Machine-learning estimates, not calculations

| Formula | Theory | Interface separation energy [J m⁻²] |
|---|---|---|
| monoclinic HfZrO4(001) [ferroelectric hafnia (100)]/orthorhombic ZnSiN2(010) | surrogate r2SCAN+rVV10 | 3.13 |